Estimates from a network trained on simulations for real and hypothetical materials (not simulated directly)

Calculations on Cd₂TeS (P4̄m2) (at 300 K) with ML-r²SCAN yield a four phonon percent of heat carrying phonons scattering of 31.
With ML-r²SCAN, we obtain for SrAlCuAgO₄ (P6₃/mmc) (at 300 K) a four phonon percent of heat carrying phonons scattering of 11.
With ML-r²SCAN+rVV10, we obtain for Mn₂H₆C₂Br₃Cl₃ (Pnma) (at 300 K) a four phonon percent of heat carrying phonons scattering of 16.
With ML-r²SCAN+rVV10, we obtain for Sn₆TeSeO₁₆ (C2/c) (at 300 K) a four phonon percent of heat carrying phonons scattering of 4.7.
Calculations on CdInAlS4 (I-4) (at 300 K) with ML-r²SCAN yield a four phonon percent of heat carrying phonons scattering of 11.
Calculations on ZnGa4As4Te (R3m) (at 300 K) with ML-r²SCAN yield a four phonon percent of heat carrying phonons scattering of 11.
Calculations on Na3Eu(CO3)3 (Ama2) (at 300 K) with ML-r²SCAN yield a four phonon percent of heat carrying phonons scattering of 24.
With ML-r²SCAN+rVV10, we obtain for Ba3CaS4 (Cmmm) (at 300 K) a four phonon percent of heat carrying phonons scattering of 8.
Calculations on Ac₂CrTeO₈ (Cmmm) (at 300 K) with ML-r²SCAN yield a four phonon percent of heat carrying phonons scattering of 6.
Calculations on SrSn(PO₄)₂ (C2/c) (at 300 K) with ML-r²SCAN yield a four phonon percent of heat carrying phonons scattering of 10.
With ML-r²SCAN, we obtain for YHfTaO₆ (P312) (at 300 K) a four phonon percent of heat carrying phonons scattering of 4.7.
Calculations on InAlCrO₆ (P4₂nm) (at 300 K) with ML-r²SCAN yield a four phonon percent of heat carrying phonons scattering of 5.3.
Calculations on CaBi2Se4 (Imma) (at 300 K) with ML-r²SCAN+rVV10 yield a four phonon percent of heat carrying phonons scattering of 9.
With ML-r²SCAN, we obtain for TiSnPb₂O₆ (P2₁) (at 300 K) a four phonon percent of heat carrying phonons scattering of 20.
Calculations on AgAuAl₂Se₄ (I4̄2m) (at 300 K) with ML-r²SCAN yield a four phonon percent of heat carrying phonons scattering of 30.
Calculations on CaPd(TeO₃)₂ (C2/c) (at 300 K) with ML-r²SCAN yield a four phonon percent of heat carrying phonons scattering of 10.
Calculations on Sr₂ZnPN (P2₁/m) (at 300 K) with ML-r²SCAN yield a four phonon percent of heat carrying phonons scattering of 6.
Calculations on LiInI₂ (Pnma) (at 300 K) with ML-r²SCAN+rVV10 yield a four phonon percent of heat carrying phonons scattering of 23.
With ML-r²SCAN, we obtain for YNiBi (F4̄3m) (at 300 K) a four phonon percent of heat carrying phonons scattering of 7.
Calculations on Ra₃LaY₅V₂O₁₇ (R3m) (at 300 K) with ML-r²SCAN yield a four phonon percent of heat carrying phonons scattering of 11.
With ML-r²SCAN+rVV10, we obtain for MgGa2Br8 (C2/m) (at 300 K) a four phonon percent of heat carrying phonons scattering of 18.
Calculations on Sr2Ra(BO3)2 (C2/m) (at 300 K) with ML-r²SCAN yield a four phonon percent of heat carrying phonons scattering of 21.
With ML-r²SCAN, we obtain for LaLu₆In₅O₁₈ (Cm) (at 300 K) a four phonon percent of heat carrying phonons scattering of 4.2.
Calculations on KCdAs (P6̄m2) (at 300 K) with ML-r²SCAN+rVV10 yield a four phonon percent of heat carrying phonons scattering of 17.
With ML-r²SCAN+U, we obtain for ScMoO3 (R3c) (at 300 K) a four phonon percent of heat carrying phonons scattering of 3.1.
Calculations on ThO(CO3) (I-43m) (at 300 K) with ML-r²SCAN yield a four phonon percent of heat carrying phonons scattering of 26.
With ML-r²SCAN+rVV10, we obtain for Ca₂Sr₂P₂O (I4/mmm) (at 300 K) a four phonon percent of heat carrying phonons scattering of 13.
With ML-r²SCAN, we obtain for CeMgAsO (P4/nmm) (at 300 K) a four phonon percent of heat carrying phonons scattering of 8.
Calculations on Ac(OH)₃ (P6₃/m) (at 300 K) with ML-r²SCAN yield a four phonon percent of heat carrying phonons scattering of 22.
With ML-r²SCAN, we obtain for BaAg(SO₄)₂ (P1̄) (at 300 K) a four phonon percent of heat carrying phonons scattering of 22.
Calculations on SrMg₃(P₂O₇)₂ (P2₁/c) (at 300 K) with ML-r²SCAN yield a four phonon percent of heat carrying phonons scattering of 5.7.
Calculations on Ge2TeS (Pmc21) (at 300 K) with ML-r²SCAN+rVV10 yield a four phonon percent of heat carrying phonons scattering of 15.